Estimates, from a fitted model

ML-estimated formation enthalpy [eV/atom]:
SF -1.0
MnPO₅H₃ -1.9
PrTl₂ReBr₉ -1.1
Cr₄Ni 0.05
BaSH₄O₆ -1.8
IrTeO₅ -0.9
Yb2ZnGeSb4 -0.56
DyAsS₄ -1.0
Ga₃SiAs₉O₂₉ -1.7
MgH₂TeO₅ -1.6
Ca₃CuGe₂ -0.62
CrPd -0.08
BaCe₀.₉₉Y₀.₀₁O₂.₉₇₅ -3.5
SmZn₀.₄Co₀.₆O₂.₉₈₂ -2.6
K₂Tl₄HgIrBr₁₂ -1.0
Cu2Bi 0.07